Calculated results with some random noise added

According to approximate HSE06, an Oᵢ-Sn(Hf) pair in m-hafnium oxide has a (+/0) level relative to the valence band maximum of 1.41 eV.